Estimated by a model fitted to DFT

cubic BaSnO3(110) deposited on pyrochlore Gd2Sn2O7(110) by estimated r2SCAN+rVV10 → ideal work of separation (W_sep) 1.53 J m⁻²
cubic VH2(111) deposited on Ruddlesden-Popper Ba2ZrS4(001) by estimated r2SCAN+rVV10 (remark: this method failed a lab check: work of separation) → ideal work of separation (W_sep) 0.65 J m⁻²
monoclinic NbTe2(10-1) deposited on rhombohedral GeTe(11-20) by estimated r2SCAN+rVV10 (remark: this method failed a lab check: work of separation) → ideal work of separation (W_sep) 0.26 J m⁻²
cubic Fe3O4(110) deposited on rhombohedral B6P(10-11) by estimated r2SCAN+rVV10 (remark: this method failed a lab check: work of separation) → ideal work of separation (W_sep) 2.2 J m⁻²
cubic BaTe(100) deposited on SiO2(100) (P41212) by estimated r2SCAN+rVV10 → ideal work of separation (W_sep) 1.74 J m⁻²
Hf(0001)/BaSO4(100) stack by estimated r2SCAN+rVV10 (remark: this method failed a lab check: a work of adhesion's change between two substrates) → separation work 1.15 J m⁻²
β′-TaRu(110) deposited on tetragonal TaO2(110) by estimated r2SCAN+rVV10 → ideal work of separation (W_sep) 2.81 J m⁻²
tetragonal Ta2Ni(110) deposited on rhombohedral MgTiO3(0001) by estimated r2SCAN+rVV10 (remark: this method failed a lab check: work of separation) → ideal work of separation (W_sep) 2.87 J m⁻²